Estimated by a model fitted to DFT

Crystal & Theory & Remark & Ideal work of separation [J/m²] \\
\hline
CaMoO4(001) (scheelite structure)/Li(110) interface & surrogate r2SCAN+rVV10 & this method failed a lab check: a work of adhesion's change between two substrates & 1.21 \\
rock-salt NbN(100)/CaTi2O4(001) interface & surrogate r2SCAN+rVV10 & - & 1.82 \\
MoC(11-20)/CoGe2(201) interface & surrogate r2SCAN+rVV10 & - & 3.16 \\
SrRuO3(010)/BaTe3(001) interface & surrogate r2SCAN+rVV10 & this method failed a lab check: work of separation & 0.78 \\
HfN(100)/RhSi(110) interface & surrogate r2SCAN+rVV10 & - & 2.31 \\
Nb2GaC(0001)/trigonal La2O3(0001) interface & surrogate r2SCAN+rVV10 & this method failed a lab check: work of separation & 2.11 \\
Fm-3m LaBi(100) on I4/mmm MoSi2(101) & surrogate r2SCAN+rVV10 & - & 1.56 \\
Fm-3m PbSe(110) on Fddd Sc2S3(001) & surrogate r2SCAN+rVV10 & - & 0.7 \\
ZrAl3(001)/Zr3Si(100) interface & surrogate r2SCAN+rVV10 & - & 3.16 \\
P-3m1 Ta2C(01-11) on Pm-3m Ba3SnO(110) & surrogate r2SCAN+rVV10 & - & 1.37 \\
R-3m Sb2Te2Se(0001) on P-3m1 SnS2(0001) & surrogate r2SCAN+rVV10 & - & 0.24 \\
P63/mmc Zr(10-11) on Fm-3m Al(110) & surrogate r2SCAN+rVV10 & - & 3.24 \\
Cmcm BaPd(010) on P63/mmc Ti2InN(0001) & surrogate r2SCAN+rVV10 & - & 1.39 \\
Rb2O(111)/Bi2Se3(0001) interface & surrogate r2SCAN+rVV10 & - & 0.4 \\
Pt3Si(110)/Y2BiO2(001) interface & surrogate r2SCAN+rVV10 & - & 3.6 \\
Cu2GeTe3(010)/Ti5Si3(10-10) interface & surrogate r2SCAN+rVV10 & - & 2.32 \\
I4/mcm TiSb2(110) on Pm-3m YAg(110) & surrogate r2SCAN+rVV10 & - & 2.13 \\
P-3m1 ZrTe2(0001) on Fm-3m Tl2PtCl6(111) & surrogate r2SCAN+rVV10 & this method failed a lab check: work of separation & 0.28 \\
MgNb2O6(100)/CaPdF6(01-12) interface & surrogate r2SCAN+rVV10 & - & 0.81 \\
CoPt(100)/Ni3B(010) interface & surrogate r2SCAN+rVV10 & - & 4.31 \\
NiSi(001)/CuBS2(101) interface & surrogate r2SCAN+rVV10 & this method failed a lab check: work of separation & 1.75 \\
ZrC(100)/Ba2CaWO6(112) interface & surrogate r2SCAN+rVV10 & this method failed a lab check: work of separation & 1.38 \\
CuMnAs(100)/hexagonal Si3N4(0001) interface & surrogate r2SCAN+rVV10 & this method failed a lab check: work of separation & 2.3 \\
PdCu3(100)/LaOCl(001) interface & surrogate r2SCAN+rVV10 & this method failed a lab check: work of separation & 0.52 \\